Estimated by a model fitted to DFT

compound	space group	system	method	result
polar orthorhombic HfO2	-	In on Hf's site next to interstitial Cu	ML-HSE06	energy released by the reaction In_Hf(-1) + Cu_i(+1) → In_Hf–Cu_i(0) 0.4 eV
α-Al2O3	R-3c	nearest-neighbor pair of Li in place of one Al atom and F replacing an O atom	ML-predicted HSE06	complex binding energy for total charge +1 0.86 eV